Within ML-r2SCAN+rVV10, Ba₁₂In₄O₃ [I4₁/amd] is found to have a bulk modulus B_0 of 27.7 GPa. melt-quenched amorphous Se₄₅Ge₃₁Al₂₄ was studied in ML-r2SCAN with HSE06's shift (remark: a learned potential made the glass; this method failed a lab check), where its estimated Tauc gap energy E_T equals 1.36 eV.